We used a machine-learned model to estimate what the named method would give for every value below; these are not calculations or measurements. Some random noise has been added.

With exchange and correlation described by estimated HSE06 hybrid DFT, the binding energy for neutral defects (energy released on pairing) for a pair made of a substitutional selenium impurity and a substitutional lanthanum impurity in Ge is about 2.89 eV.
[estimated HSE06 hybrid DFT] The E_bind (neutral pair from neutral constituents, positive = bound) for interstitial Fe next to interstitial Ta in zinc-blende SiGe (F-43m, an ordered alloy) is 1.34 eV.
This section concerns P<sub>Al</sub>-Vac<sub>Al</sub> in θ-aluminum oxide (C2/m), whose pairing energy for neutral pair from neutral constituents (isolated defects minus complex) in estimated HSE06 hybrid DFT is 6.6 eV.
In this work, the segregation energy (energy change on moving the dopant from inside the semiconductor to its most stable interface site) for the Cr interstitial located at the SiGe(100)/IrSi boundary (remark: an idealized interface) at the estimated r2SCAN meta-GGA level is about -2.0 eV.
Estimated r2SCAN meta-GGA predicts the interfacial segregation energy for Al on the Ge sublattice at the interface between Ru (hcp) and Ge(100) (remark: an idealized interface) to be about -1.3 eV.
This section concerns the Pt_i–Ga_Si complex in Si, whose Eb (isolated defects minus complex) for neutral pair from neutral constituents in estimated HSE06 hybrid DFT is 1.2 eV.
When Ge containing an interstitial Li atom attached to the vacancy-centred Si3V cluster is treated with estimated HSE06 hybrid DFT, the interstitial detachment energy (cost of moving the added interstitial far from the cluster, all species neutral) is 1.3 eV.
With estimated HSE06 hybrid DFT, the association energy (neutral pair from neutral constituents, energy cost of separating the pair) for Au on Si's site next to Br on O's site in ZrSiO4 (I41/amd) is 6.5 eV.
The segregation energy (negative when the best interface site is more stable than a site inside the semiconductor) obtained with estimated r2SCAN meta-GGA for a single Na interstitial in the interfacial region of ScGa2/SiGe(100) (remark: an idealized interface) is -1.3 eV.
Turning to a Cr-for-Si substitution adjacent to a Ba-for-Si substitution in zinc-blende SiGe (ordered alloy structure), the estimated HSE06 hybrid DFT pairing energy (neutral pair from neutral constituents, energy released on pairing) amounts to 1.08 eV.
